# Neural-network predictions for materials that may not exist (not calculations)

| formula | space group | method | ħω_p [eV] |
|---|---|---|---|
| monoclinic Al3Cu10Sn4Ge | C2/c, no. 15 | ML-r²SCAN | 5.21 |
| Mn2Pd4AlSn | R-3m | ML-r²SCAN | 5.98 |
| LaMgAl4 | Cmcm | ML-r²SCAN | 3.97 |
| cubic Ca6Na2N | Fm-3m, no. 225 | ML-r²SCAN | 3.46 |
| Hf3NCu2 | P-3m1 | ML-r²SCAN | 2.94 |
| tetragonal MgHfMn6 | P4/mmm, no. 123 | ML-r²SCAN | 2.75 |
| triclinic YNb3Ni6Pt6W | P-1, no. 2 | ML-r²SCAN | 2.60 |
| orthorhombic LiAg2F4 | Fddd, no. 70 | ML-r²SCAN | 1.08 |
| hexagonal EuAgBi | P63/mmc, no. 194 | ML-r2SCAN+rVV10 | 1.32 |
| orthorhombic Sr43NiAg7Ir8 | Amm2, no. 38 | ML-r2SCAN+rVV10 | 1.55 |
| hexagonal Er2ReB6 | P6/mmm, no. 191 | ML-r²SCAN | 3.76 |
| cubic PrRh3C | Pm-3m, no. 221 | ML-r²SCAN | 2.50 |
| BaSrCaPt2 | P4mm | ML-r²SCAN | 2.35 |
| tetragonal HfCo2Ga2B | P4/mmm, no. 123 | ML-r²SCAN | 3.80 |
| rhombohedral Zr2Al4In3Pt3 | R-3m, no. 166 | ML-r²SCAN | 3.55 |
| monoclinic Ta2CrTi8Al | Cm, no. 8 | ML-r²SCAN | 1.88 |
| tetragonal MgZrSc2Cu2P4 | P4/mbm, no. 127 | ML-r²SCAN | 2.98 |
| SrZn5 | C2/m | ML-r²SCAN | 5.24 |
| hexagonal Sc4C2PS | P-6m2, no. 187 | ML-r²SCAN | 3.34 |
| orthorhombic Fe2VNi | Ama2, no. 40 | ML-r²SCAN | 3.28 |
| tetragonal Ca2YTiIr12 | P4/mmm, no. 123 | ML-r²SCAN | 4.54 |
| monoclinic Sc2Rh2Ga3 | C2/m, no. 12 | ML-r²SCAN | 4.06 |
| tetragonal Pd5S4 | I4/m, no. 87 | ML-r²SCAN | 2.99 |
| CuRh6Ga | I4/mmm | ML-r²SCAN | 4.10 |